Formula, Space group, Case, Functional, Remark, Result
zinc silicate-II, -, Mo_{Si} center, ML-DFT-HSE06, further charges may be stable, acceptor ionization energy (0/-1) 4.79 eV
Sr6Ca3Al8Ga4Rh12, "I-43m, no. 217", -, ML-DFT-r2SCAN, -, plasma energy 2.39 eV
BeSi6Ge3B3As2, P-1, -, ML-DFT-r2SCAN, -, "directionally averaged lattice thermal conductivity κl at 300 K for a monoisotopic composition (Peierls–Boltzmann equation, r2SCAN) 53 W/(m K)"
amorphous 75.5ZnO·22.4TiO2·2Ga2O3, -, -, ML-r²SCAN+rVV10, a learned potential made the glass, energy of formation ΔEf -2.08 eV atom⁻¹
Au (111)/GaN (11−20), -, -, ML-r²SCAN+rVV10 with HSE06 band edges, -, φBn 1.45 eV
Np2Cr6Cu3Br6Cl11, "Cmc21, no. 36", -, ML-r²SCAN+rVV10, -, mh 17.6 m_0
La5InGa2, "I4/mcm, no. 140", -, ML-DFT-r2SCAN, -, plasma energy 1.76 eV
Ca6Sc2InGa3O15, P21/c, at 300 K, ML-DFT-r2SCAN, -, monoisotopic lattice thermal conductivity 3.3 W/(m K)
CsRbSnTeS2, "C2/m, no. 12", -, ML-r²SCAN+rVV10, -, predicted VBM–CBM gap 1.97 eV
SiV2Bi5, "P21/m, no. 11", -, ML-r²SCAN+rVV10, -, ΔEf -0.02 eV atom⁻¹
La5Ba, "P-1, no. 2", -, ML-DFT-r2SCAN, -, plasma energy 2.20 eV
Er9Re2B2Se6N3, F-43m, -, ML-DFT-PBEsol, -, bulk resistivity at room temperature 141 uOhm cm
orthorhombic BiF3 (010) on tetragonal Cu2ZnSiTe4 (001), -, -, ML-r²SCAN+rVV10 with HSE06 band edges, -, valence-band edge of BiF3 above that of Cu2ZnSiTe4 -4.69 eV
BaAgSF(1 0 1) surface, "P4/nmm, no. 129", from the bulk band edges, ML-DFT-r2SCAN, -, ionization potential (IP) 4.18 eV
SiO2 (101) (P41212) on top of tetragonal MgF2 (110), -, -, ML-r²SCAN+rVV10, this method failed a lab check, separation work 1.63 J/m^2
Na4ZrSnO6, "Pca21, no. 29", -, ML-DFT-r2SCAN, -, mh 7.3 m_0